Machine-learning estimates, not calculations

Within ML-HSE06 hybrid DFT, a nearest-neighbor Ca_Hf–Sr_Hf pair in polar orthorhombic hafnia [Pca2_1] (remark: shallow levels aren't counted) is found to have a (4−/2−) thermodynamic transition level above the valence band edge of 1.81 eV.